Surrogate-model predictions

crystal  space group  system  method  fixed-charge binding energy for Hf_O(+2) + Mn_i(0) → Hf_O–Mn_i(+2) [eV]
HfO2  Pca21  nearest-neighbor pair of a Mn_i interstitial and Hf replacing an O atom  estimated HSE06  1.4